YPt12 intermetallic (I4/mmm, tetragonal) by ML-r2SCAN => estimated band gap Eg 0.0 eV